Ga2SiSrS6 displays an ML-estimated fundamental band gap of 2.78 eV.
CdNa2O2 displays an ML-estimated static dielectric constant of 9.6.
Sr2.4Ba0.6FeO4F displays an ML-estimated refractive index of 1.96.
Ca4Ti3IrO12 displays an ML-estimated volume per atom of 11.42 Å³.
Ge0.1Te0.95Pb0.9S0.05 displays an ML-estimated fundamental band gap of 0.25 eV.
YbTaPtO6 displays an ML-estimated fundamental band gap of 2.64 eV.
K3Ta3Se2O13 displays an ML-estimated volume per atom of 15.97 Å³.
V6Cl3O23 displays an ML-estimated formation enthalpy of -0.89 eV atom⁻¹.
K0.6Cs0.4B5.67 displays an ML-estimated fundamental band gap of 3.78 eV.
ordered Sn0.5Si0.5Te3Al displays an ML-estimated fundamental band gap of 1.36 eV.
Ta0.1Nb0.9Te1.043 (Pnma) displays an ML-estimated formation enthalpy of -0.55 eV atom⁻¹.
LaH3C3O6 displays an ML-estimated fundamental band gap of 5.43 eV.